# Values estimated by a neural network for possibly hypothetical materials (not first-principles results)

[ML-r2SCAN shifted to the HSE06 gap] GeP2Rb2S7 (P2_1/m): refractive index n (λ = 589 nm) = 2.21